Calculated results with some random noise added

approximate HSE predicts that Ga on the Zn site adjacent to N on the O site in wurtzite ZnO (P6_3mc) has a pairing energy for Ga_Zn (q = +1) + N_O (q = -1) ⇌ (Ga_Zn-N_O) (q = 0) (positive = bound) of 1.13 eV.
approximate HSE gives Al on Zr's site next to F on O's site in HfZrO4 (Pc) (an ordered alloy) a pairing energy for Fermi level at the conduction band minimum (positive = bound) of 0.08 eV.
approximate HSE gives Si on In's site next to a vacancy of O in bixbyite In2O3 (Ia-3) a pairing energy for neutral pair from neutral constituents (positive = bound) of 0.05 eV.
approximate HSE predicts that Ca on Ga's site next to In on Ga's site in beta-Ga2O3 (C2/m) has a pairing energy for neutral pair from neutral constituents (positive = bound) of 0.19 eV.
approximate HSE predicts that Zr on the Hf site adjacent to a vacant Hf site in ferroelectric orthorhombic HfO2 (remark: Zr_Hf–v_Hf(0) has rearranged away from the named sites; the host may rearrange around Zr_Hf–v_Hf(0); Zr_Hf–v_Hf can rearrange into a lower defect; v_Hf(0) can rearrange into a lower defect; the host may rearrange around v_Hf(0); v_Hf can rearrange into a lower defect) has a pairing energy for Zr_Hf (q = 0) + Va_Hf (q = 0) ⇌ (Zr_Hf-Va_Hf) (q = 0) (positive = bound) of -0.12 eV.
approximate HSE predicts that Re on the Mo site adjacent to the H interstitial in 2H-MoS2 (P6_3/mmc) (remark: the donor level of Re_Mo is probably too deep) has a pairing energy for Re_Mo (q = +1) + H_i (q = +1) ⇌ (Re_Mo-H_i) (q = +2) (positive = bound) of -0.38 eV.
approximate HSE predicts that C on the Al site adjacent to Mg on the Al site in alpha-Al2O3 has a pairing energy for C_Al (q = +2) + Mg_Al (q = +1) ⇌ (C_Al-Mg_Al) (q = +3) (positive = bound) of 1.23 eV.
approximate HSE predicts that In on the Ga site adjacent to P on the N site in hexagonal GaN has a pairing energy for neutral pair from neutral constituents (positive = bound) of -0.59 eV.
approximate HSE gives F on the O site adjacent to the H interstitial in indium gallium zinc oxide (InGaZnO4) (P2/m) (ordered mixed crystal) a pairing energy for neutral pair from neutral constituents (positive = bound) of -0.33 eV.
approximate HSE predicts that O on C's site next to P on Si's site in 3C-SiC (F-43m) has a pairing energy for Fermi level at the conduction band minimum (positive = bound) of 0.79 eV.
approximate HSE predicts that Ca on Al's site next to Li on Al's site in wurtzite AlN (P63mc) has a pairing energy for Ca_Al (q = 0) + Li_Al (q = 0) ⇌ (Ca_Al-Li_Al) (q = 0) (positive = bound) of 1.04 eV.
approximate HSE predicts that Hf on Si's site next to Si on N's site in β-Si3N4 (P63/m) has a pairing energy for Hf_Si (q = 0) + Si_N (q = +1) ⇌ (Hf_Si-Si_N) (q = +1) (positive = bound) of -0.14 eV.
approximate HSE predicts that the Be–vacancy pair in cubic diamond (C) has a pairing energy for Be_C (q = 0) + Va_C (q = 0) ⇌ (Be_C-Va_C) (q = 0) (positive = bound) of 5.22 eV.
approximate HSE predicts that Al on the Zn site adjacent to Al on the Zn site in zinc blende ZnS (F-43m) has a pairing energy for Fermi level at the valence band maximum (positive = bound) of -0.7 eV.
approximate HSE gives In on the Ga site adjacent to a vacant Ga site in ZB GaAs (remark: In_Ga–v_Ga can rearrange into a lower defect; v_Ga can rearrange into a lower defect) a pairing energy for neutral pair from neutral constituents (positive = bound) of -0.1 eV.
approximate HSE gives C on the P site adjacent to S on the P site in ZB InP a pairing energy for C_P (q = -1) + S_P (q = +1) ⇌ (C_P-S_P) (q = 0) (positive = bound) of 0.21 eV.
approximate HSE predicts that Ge on Zr's site next to Mg on Zr's site in monoclinic ZrO2 (P21/c) has a pairing energy for Fermi level in the middle of the gap (positive = bound) of 0.63 eV.
approximate HSE gives a Sb substitutional adjacent to the H interstitial in Si-I a pairing energy for Sb_Si (q = +1) + H_i (q = -1) ⇌ (Sb_Si-H_i) (q = 0) (positive = bound) of 0.73 eV.
approximate HSE gives N on the O site adjacent to Y on the Ge site in quartz-type GeO2 (remark: N_O–Y_Ge(+3) can rearrange into a lower defect; N_O–Y_Ge(+3) may not be converged; N_O–Y_Ge can rearrange into a lower defect; a lower state of N_O–Y_Ge(+3) may be missing; the host may rearrange around N_O(+2); Y_Ge can rearrange into a lower defect; the host may rearrange around Y_Ge(+1)) a pairing energy for N_O (q = +2) + Y_Ge (q = +1) ⇌ (N_O-Y_Ge) (q = +3) (positive = bound) of 2.21 eV.
approximate HSE predicts that Nb on Sn's site next to a vacancy of O in rutile SnO2 (P42/mnm) has a pairing energy for Nb_Sn (q = +1) + Va_O (q = +2) ⇌ (Nb_Sn-Va_O) (q = +3) (positive = bound) of -0.51 eV.
approximate HSE predicts that Te on As's site next to Te on As's site in CuAu-I ordered InGaAs2 (P-4m2) (an ordered alloy) has a pairing energy for Fermi level at the conduction band minimum (positive = bound) of -0.18 eV.
approximate HSE predicts that F on the O site adjacent to S on the O site in quartz (SiO2) (P3_221) (remark: the host may rearrange around F_O–S_O(+2)) has a pairing energy for F_O (q = +1) + S_O (q = +1) ⇌ (F_O-S_O) (q = +2) (positive = bound) of -0.29 eV.
approximate HSE predicts that Al on the Si site adjacent to B on the Si site in zircon-type HfSiO4 (remark: Al_Si–B_Si can rearrange into a lower defect) has a pairing energy for Al_Si (q = -1) + B_Si (q = -1) ⇌ (Al_Si-B_Si) (q = -2) (positive = bound) of -0.46 eV.
approximate HSE gives Mg on Ga's site next to Si on Ga's site in zinc-blende GaP (F-43m) a pairing energy for Mg_Ga (q = -1) + Si_Ga (q = +1) ⇌ (Mg_Ga-Si_Ga) (q = 0) (positive = bound) of 0.65 eV.